Rough figures, taken from calculations and perturbed at random.

When Inᵢ migration in Al₂O₃ (C2/m, θ-phase, 1+ charge state) is treated with approximate r2SCAN, the (1 0 0) in-plane migration barrier (upper bound) is 2.49 eV.
In approximate HSE06, the highest solute-jump saddle-point energy E_sp associated with vacancy-assisted diffusion of substitutional C on O sites in ZrO₂ (P2₁/c, monoclinic, neutral charge state) is about 2.6 eV.
Method: approximate r2SCAN; property: GB segregation free energy; structure: tantalum containing dissolved iron at 650 kelvin; value: -0.94 eV.
The value we adopt for the approximate r2SCAN migration energy barrier along the [0 0 1] direction of Al migration by the interstitial mechanism in TiO2 (P42/mnm, rutile, charge +3) is 0.84 eV.
The entry for a complex of a C-for-O substitution and a W-for-Hf substitution (C_O–W_Hf) in ordered Hf₀.₅Zr₀.₅O₂ (Pc, ordered alloy phase) (remark: the host may rearrange around C_O–W_Hf(+6); C_O–W_Hf(+6) may not be converged; the host may rearrange around C_O(+4)) records the approximate PBE0 E_b ((C_O–W_Hf)⁶⁺ from C_O⁴⁺ + W_Hf²⁺, > 0 is attractive) as about 0.19 eV.
For the Ga/ZnTe(001) interface (remark: this method failed a lab check: a barrier's change between two contacts on one III–V crystal; this method failed a lab check: a barrier's change between two nitrides or other such compounds on Si or Ge), the approximate r²SCAN with HSE06 band edges n-type SBH is 0.8 eV.
Approximate HSE06+SOC predicts the E_v(In₀.₉₃₇₅Ga₀.₀₆₂₅As) - E_v(In₀.₇₅Ga₀.₂₅As) for In0.9375Ga0.0625As/In0.75Ga0.25As on InP(001) to be about 0.10 eV.
The (+/0) defect level above the top of the valence band that approximate HSE06 assigns to a complex of a C-for-Si substitution and a Ge-for-Si substitution (C_Si–Ge_Si) in beta-Si₃N₄ is about 0.97 eV.
For vacancy-assisted diffusion of substitutional Ag on W sites in W (Im3̄m, bcc), the approximate r2SCAN activation energy for diffusion (E_a) is about 4.6 eV.
Entry for Be in Au at 800 K: approximate r2SCAN GB segregation free energy = about -0.2 eV.
Checked the approximate HSE06 ΔE_seg (InP bulk → interface) for the S-for-As or S-for-P substitution at the heterointerface of In₀.₅Al₀.₅As on (001)-oriented InP (impurity sheet density 1.43×10¹⁴ cm⁻²) and got 0.0 eV.
System: YF₃(010) (Pnma) grown on ZnS(110) (F4̄3m); functional: approximate r²SCAN+rVV10 with HSE06 band edges; E_c(YF₃) - E_c(ZnS): about 3.2 eV.
For the grain boundary segregation energy per defect for a Σ3(112) grain boundary in Cu with S in hole 1 and O for its tight atom, the approximate r²SCAN (VASP, on a learned potential's structure, cutoff ev: 450, mesh ang: 32) value is about -0.70 eV.
For a system consisting of CeO₂(111) (Fm3̄m) grown on Cu₂CdSiSe₄(010) (Pmn2₁), the approximate r²SCAN+rVV10 with HSE06 band edges E_v(CeO₂) - E_v(Cu₂CdSiSe₄) is -1.82 eV.
